# Output of a DFT surrogate (not calculations)

Sc$_3$As [I$\bar{4}$], neutral $\mathrm{v_{Sc}}$ defect, μ_Sc at the Sc-rich limit | ML-DFT-r2SCAN | defect formation energy 1.63 eV
ZrC [Fm$\bar{3}$m] | ML-DFT-r2SCAN | average linear thermal expansion coefficient at room temperature 5.7 ×10⁻⁶ K⁻¹